According to ML-r2SCAN meta-GGA, La3In on InP(001) has an interface energy of -2.4 J/m².
At the ML-r2SCAN and r2SCAN+rVV10 level, Ga2SbAs (P-4m2) shows a static dielectric constant of 16.